* CaPt2Si (Pnma), Pt and Si on each other's sites, charge: 0: ML-r²SCAN energy cost of swapping two nearby atoms 2.13 eV